According to ML-r2SCAN meta-GGA, crystalline IrNi on amorphous ZrO2 with 2 O/nm² between them (remark: a learned potential made the glass) has an unrelaxed work of separation of 2.0 J/m². According to ML-r2SCAN meta-GGA, the crystalline FeN–amorphous Al2O3 interface (remark: a learned potential made the glass) has an unrelaxed work of separation of 1.4 J/m². At the ML-r2SCAN meta-GGA level, the La3Au–amorphous ZrO2 interface, with 7 O/nm² at the interface (remark: a learned potential made the glass) shows an unrelaxed work of separation of 4.0 J/m². At the ML-r2SCAN meta-GGA level, the Ru3Nb–amorphous Al2O3 interface (remark: a learned potential made the glass) shows an unrelaxed work of separation of 2.0 J/m². According to ML-r2SCAN meta-GGA, crystalline Hf3TiC4 on amorphous HfO2 with 4.5 O/nm² between them (remark: a learned potential made the glass) has an unrelaxed work of separation of 3.7 J/m². At the ML-r2SCAN meta-GGA level, the TiSi–amorphous HfO2 interface (remark: a learned potential made the glass) shows an unrelaxed work of separation of 2.3 J/m². At the ML-r2SCAN meta-GGA level, Al3Tl on amorphous HfO2 (remark: a learned potential made the glass) shows an unrelaxed work of separation of 1.5 J/m². According to ML-r2SCAN meta-GGA, the largely disordered PtY–amorphous ZrO2 interface (remark: a learned potential made the glass) has an unrelaxed work of separation of 4.1 J/m². According to ML-r2SCAN meta-GGA, Ba3Rh on amorphous Al2O3 (remark: a learned potential made the glass) has an unrelaxed work of separation of 2.1 J/m². At the ML-r2SCAN meta-GGA level, the Sn3Ta–amorphous ZrO2 interface, with 2 O/nm² at the interface (remark: a learned potential made the glass) shows an unrelaxed work of separation of 1.6 J/m². According to ML-r2SCAN meta-GGA, the Mn3Rh–amorphous ZrO2 interface (remark: a learned potential made the glass) has an unrelaxed work of separation of 2.4 J/m². According to ML-r2SCAN meta-GGA, the In3Pt–amorphous ZrO2 interface (remark: a learned potential made the glass) has an unrelaxed work of separation of 0.5 J/m². At the ML-r2SCAN meta-GGA level, the crystalline WN–amorphous HfO2 interface, with 7 O/nm² at the interface (remark: a learned potential made the glass) shows an unrelaxed work of separation of 4.1 J/m². According to ML-r2SCAN meta-GGA, the Pd3W–amorphous HfSiO4 interface, with 4.5 O/nm² at the interface (remark: a learned potential made the glass) has an unrelaxed work of separation of 1.4 J/m². At the ML-r2SCAN meta-GGA level, crystalline Nb3VN4 on amorphous HfO2 with 2 O/nm² between them (remark: a learned potential made the glass) shows an unrelaxed work of separation of 3.4 J/m². At the ML-r2SCAN meta-GGA level, the crystalline PdW–amorphous HfSiO4 interface, with 4.5 O/nm² at the interface (remark: a learned potential made the glass) shows an unrelaxed work of separation of 1.4 J/m². According to ML-r2SCAN meta-GGA, the WMg–amorphous HfO2 interface (remark: a learned potential made the glass) has an unrelaxed work of separation of 2.1 J/m². According to ML-r2SCAN meta-GGA, crystalline Tl on amorphous HfSiO4 (remark: a learned potential made the glass) has an unrelaxed work of separation of 0.2 J/m². According to ML-r2SCAN meta-GGA, largely disordered PdTi on amorphous HfO2 with 4.5 O/nm² between them (remark: a learned potential made the glass) has an unrelaxed work of separation of 4.0 J/m². According to ML-r2SCAN meta-GGA, the crystalline Mo3ZrC4–amorphous HfO2 interface (remark: a learned potential made the glass) has an unrelaxed work of separation of 1.6 J/m². According to ML-r2SCAN meta-GGA, the crystalline Pt3W–amorphous ZrO2 interface, with 4.5 O/nm² at the interface (remark: a learned potential made the glass) has an unrelaxed work of separation of 2.9 J/m². According to ML-r2SCAN meta-GGA, crystalline C3AuN4 on amorphous Al2O3 (remark: a learned potential made the glass) has an unrelaxed work of separation of 1.4 J/m². At the ML-r2SCAN meta-GGA level, MgSb on amorphous Al2O3 (remark: a learned potential made the glass) shows an unrelaxed work of separation of 1.5 J/m². According to ML-r2SCAN meta-GGA, the crystalline Zr3Mo–amorphous HfO2 interface, with 2 O/nm² at the interface (remark: a learned potential made the glass) has an unrelaxed work of separation of 3.6 J/m².